Approximate values from a learned model for real and hypothetical materials (not first-principles results).

| crystal | symmetry | method | predicted band gap Eg [eV] |
|---|---|---|---|
| tetragonal HgMnF4 | I41md, tetragonal | ML-DFT-HSE06 | 1.95 |
| Rb3Y6O2(PO4)2(P2O7)4 | P-1 | ML-DFT-HSE06 | 1.38 |
| tetragonal europium(III) oxychloride | P4/nmm, tetragonal | ML-DFT-HSE06 | 2.66 |
| orthorhombic BiSb2Se4 | Cmcm, orthorhombic | ML-DFT-HSE06 | 0.00 |
| orthorhombic Rb2Zn5P4 | Cmcm, orthorhombic | ML-HSE06+D3 | 1.37 |
| tetragonal ZnCoSe2 | P-4m2, tetragonal | ML-DFT-HSE06 | 2.64 |
| tetragonal BiCaO2I | P4mm, tetragonal | ML-DFT-HSE06 | 2.94 |
| trigonal Cs3SrSn2Br9 | P-3c1, trigonal | ML-HSE06 with spin-orbit coupling | 2.34 |
| tetragonal Ba5VI4 | I4/m, tetragonal | ML-DFT-HSE06 | 0.00 |
| monoclinic La3Cu4PtSe8 | C2, monoclinic | ML-DFT-HSE06 | 0.00 |
| Zr2TaPt | P4/mmm | ML-DFT-HSE06 | 0.00 |
| monoclinic LiBaBO3 | C2/m, monoclinic | ML-GW (G0W0 from r2SCAN) | 7.04 |
| monoclinic Cu3NiF6 | C2/m, monoclinic | ML-DFT-HSE06 | 0.04 |
| Cs3K2HO3 | C2 | ML-DFT-HSE06 | 3.06 |
| monoclinic SnY4Se7 | P21/m, monoclinic | ML-DFT-HSE06 | 1.33 |
| trigonal V3W5Cu2 | P-3, trigonal | ML-DFT-HSE06 | 0.00 |
| monoclinic Ag2Zn2GeSiSe6 | P21, monoclinic | an ML model of an optimally tuned hybrid with spin-orbit coupling | 2.30 |
| Ba4SnIr2O12 | R-3m | ML-DFT-HSE06 | 1.97 |
| K2SiP2S6 | P21/c | ML-DFT-HSE06 | 3.75 |
| trigonal Ce6InO12 | P-3m1, trigonal | ML-DFT-HSE06 | 0.00 |
| monoclinic Ni3OF5 | P2/m, monoclinic | ML-DFT-HSE06 | 2.75 |
| C8H20Br2N2 | P21/c | ML-DFT-HSE06 | 6.20 |
| Bi7As8ReO32 | P1 | ML-DFT-HSE06 | 2.29 |
| tetragonal Ba4P2O | I4/mmm, tetragonal | ML-GW (G0W0 from r2SCAN) | 1.59 |
| triclinic MnH6C2P2O6 | P-1, triclinic | ML-DFT-HSE06 | 5.93 |
| rhombohedral Mg7Ti11Bi3S28 | R-3m, rhombohedral | ML-DFT-HSE06 | 0.97 |
| orthorhombic LuAl3O6 | Pnma, orthorhombic | ML-DFT-HSE06 | 7.04 |
| tetragonal LiInGe2N4 | I-4, tetragonal | ML-DFT-HSE06 | 2.94 |
| monoclinic Ag4ZnGe2Te7 | Cc, monoclinic | ML-DFT-HSE06 | 0.66 |
| monoclinic RbNaAgP | P21/m, monoclinic | ML-DFT-HSE06 | 1.52 |
| cubic Sr2MnZrO6 | Fm-3m, cubic | ML-DFT-HSE06 | 3.45 |
| trigonal K2NaY3O6 | P-31m, trigonal | ML-DD-r2SCANH with spin-orbit coupling | 7.24 |